Estimates, from a fitted model

# ML-estimated formation enthalpy [eV/at.]; ML-estimated highest Raman-active frequency [wavenumbers]; ML-estimated average volume per atom [Å³]
NaS0.95As0.05Ag = -0.68 271 21
B4.222C0.99N0.01 = -0.12 1621 7.6
Pr3Y2Fe3Ru2O16 = -2.66 707 12.2
FeCe2N3 = -1.48 585 13.5
CeSi2O6 = -3.31 1063 13.3
Cd2YLiCs5Cl13 = -2.17 318 30
Ti2CoC = -0.59 675 12.3
InSb0.98N0.02 = -0.13 246 34